Rough figures, taken from calculations and perturbed at random.

When the H_i defect in rock salt MgO is treated with approximate PBE0, the transition level ε(-1/+1) measured from the VBM is about 5.1 eV.
The value we adopt for the approximate r²SCAN transition level ε(0/+2) measured from the VBM of the N_O-Sr_Hf associate in monoclinic HfO2 (No. 14) (remark: N_O–Sr_Hf(0) has rearranged away from the named sites; the host may rearrange around N_O–Sr_Hf(0)) is 0.97 eV.
If you need the transition level ε(0/+1) measured from the VBM for the Al_Ge-Ga_Ge associate in rutile GeO2 (No. 136) (remark: the host may rearrange around Al_Ge–Ga_Ge(+1)), approximate HSE06 gives -0.13 eV.
Note on the Zr_Hf-Zr_Hf associate in o-HfO2 (No. 29): transition level ε(-1/0) measured from the VBM with approximate r²SCAN is 4.4 eV.
Based on approximate HSE06, the transition level ε(-1/+1) measured from the VBM for the Ga_Zn-O_i associate in monoclinic ZnGaInO4 (No. 10, compositionally ordered alloy) is estimated at 1.48 eV.
For N on O's site next to a vacancy of Sn in α-SnO (P4/nmm), the approximate r²SCAN transition level ε(-3/-1) measured from the VBM is -0.3 eV.
Approximate r²SCAN transition level ε(-2/-1) measured from the VBM for the Hf_Al-Y_Al associate in corundum (Al2O3) (remark: some electrons of Hf_Al–Y_Al(-2) may be the host's own): 6.5 eV.
Within approximate r²SCAN, the transition level ε(0/+2) measured from the VBM for C on Si's site next to a vacancy of O in α-quartz SiO2 (P3221) (remark: C_Si–v_O(+2) may not be converged; C_Si–v_O(0) may not be converged; C_Si–v_O(0) has rearranged away from the named sites) comes to 3.2 eV.
This section concerns the B_Si-N_O associate in hafnon (HfSiO4) (remark: B_Si–N_O(+1) has rearranged away from the named sites), whose transition level ε(+1/+3) measured from the VBM in approximate PBE0 is about 2.19 eV.
Checked the approximate r²SCAN transition level ε(-2/-1) measured from the VBM for the O_N-V_Si associate in sinoite (Si2N2O) (remark: O_N–v_Si can rearrange into a lower defect) and got 2.28 eV.
The approximate r²SCAN value of the transition level ε(+2/+3) measured from the VBM for the Nb_Zr-V_O associate in monoclinic ZrO2 (No. 14) is 2.56 eV.
Applied to N on O's site next to Y on Zr's site in HfZrO4 (Pc, an ordered alloy), approximate r²SCAN gives the transition level ε(0/+1) measured from the VBM as 1.31 eV.
When the Li_Ga-Li_Ga associate in β-Ga2O3 (remark: Li_Ga–Li_Ga(-4) may not be converged) is treated with approximate r²SCAN, the transition level ε(-4/-3) measured from the VBM is about 1.76 eV.
Our approximate r²SCAN estimate of the transition level ε(+2/+3) measured from the VBM for Sc on Al's site next to a vacancy of N in wurtzite AlN (P63mc) is about -0.24 eV.
In the approximate HSE06 description of the Al_Ga-N_O associate in monoclinic Ga2O3 (remark: Al_Ga–N_O(+3) has rearranged away from the named sites), the transition level ε(+1/+3) measured from the VBM is 1.42 eV.
The approximate r²SCAN data give the transition level ε(-2/-1) measured from the VBM for the Au_Si-Ga_Si associate in diamond cubic Si (No. 227) as about 0.87 eV.
Estimated transition level ε(0/+1) measured from the VBM for the W_Hf-V_O associate in monoclinic ZrHfO4 (No. 7, compositionally ordered alloy) (approximate HSE06): 3.89 eV.
